Estimates, from a fitted model

For each compound: ML-estimated formation enthalpy per atom [eV/atom]; ML-estimated coefficient of thermal conductivity [W/(m K)]; ML-estimated average atomic volume [Å³]; ML-estimated characteristic Debye temperature [K]
FeIr2Se4 -0.36 2.72 18.68 230
Cl2O5 [P2_1/c, #14] -0.03 2.20 15.82 210
AsHCSe [P2_1/m, #11] 0.26 3.25 19.14 170
SrLi2P2O7 -2.88 1.66 12.38 470
ZrN6 (zirconium nitride) 0.06 4.68 14.24 320
DyOF -4.22 5.1 13.18 400
Al0.94In0.06N -1.54 26.8 10.73 870
Cs2Sn0.97Te0.03Cl6 -1.77 0.76 31.0 130
Ti2S5 -1.35 3.07 18.48 350
CeSi5 (cerium silicide) -0.30 7.8 19.33 430
SrHfAg4S5 (strontium hafnium silver sulfide) -0.99 0.353 21.7 200
Li3FeF6 -2.95 3.29 10.23 500
CoGeRh2 -0.35 23.6 13.11 330
Sn3AuS2 (tin gold sulfide) -0.35 9.0 23.6 200
Lu6Bi5Te (lutetium bismuth telluride) -0.97 17.0 29.1 180
BaHf6 intermetallic -0.02 10.2 25.2 200
Al3Ni7 intermetallic -0.47 30.1 11.53 460
Al4CuB2O10 -2.95 6.9 9.05 800
As0.4H4O5.5P0.6Pd -1.29 2.75 10.44 320
InSi 0.08 14.9 22.9 260
YBa -0.01 10.9 45.6 150
NdP2 (neodymium phosphide) -1.21 2.46 21.5 350
Br5Si3 -0.76 2.09 31.3 150
K2Te5 (potassium telluride) -0.54 0.86 37.2 140